Surrogate-model predictions for possibly hypothetical materials (not simulated directly).

[ML-r2SCAN] CuNb2V3Zn6 [P4/mmm, #123]: energy of formation = -0.10 eV/atom
[an ML model of the study of a defect (r2SCAN+rVV10, against HSE06's band edges)] Cd3STe2 [P3m1, #156], Rh_Cd center (remark: further charges may be stable): defect's formation energy in mid-gap, under the growth that favours it = 1.68 eV
[ML-r2SCAN+rVV10 with HSE06 band edges] P-6m2 MoC(10-10) on P42/mnm SnO2(110) (remark: this method failed a lab check): electron barrier = -0.20 eV
[ML-r2SCAN] O8TiY4 [C2/m, #12], at 300 K: isotopically pure lattice thermal conductivity = 5.1 W/(m K)
[ML-r2SCAN with HSE06 band edges] film of Pt5Ga3 on 4H-SiC (000-1) (remark: this method failed a lab check): electron barrier = 1.08 eV
[ML-r2SCAN+U+rVV10] (100)-oriented As2MgO6 surface [Pbca, #61]: ionization energy = 8.37 eV
[ML-r2SCAN] Mg2Ag5In5 [Pmmm]: plasma frequency = 6.30 eV
[ML-r2SCAN with HSE06 band edges] AsPSiZn [I212121, #24], As_P center, in the growth that favours it most (remark: further charges may be stable): formation energy with Fermi level in mid gap = -0.02 eV
[ML-r2SCAN] TiCu2As2 [P-3m1], (11-20) surface: surface energy = 0.82 J/m2
[ML-r2SCAN+rVV10] amorphous Si73Co27 oxide (remark: a learned potential made the glass): formation energy = -2.73 eV/atom
[ML-r2SCAN] (11-21)-oriented CuS4Te2Ti3 surface [P-3m1, #164]: work function = 5.06 eV
[ML-r2SCAN] Ga(SeH)Se [Pna21]: hole mass = 1.09 m_e
[ML-r2SCAN] Zr3Sn gate on amorphous HfO2 (remark: a learned potential made the glass): unrelaxed work of separation = 2.67 J/m²
[an ML model of a dielectric-dependent hybrid+SOC] PbZrxGe1−xO3 (x = 0.25)/SrTiO3 heterojunction, strained to SrTiO3 (001) (remark: this method failed a lab check): electron barrier from the first layer into the second = -0.26 eV
[ML-r2SCAN] 60.4TiO2·25.8La2O3·13.8HfO2 glass (remark: a learned potential made the glass): static dielectric constant = 24.7
[ML-r2SCAN] (21-31)-oriented BiSbSe2Te surface [R3m, #160]: surface energy = 0.26 J/m2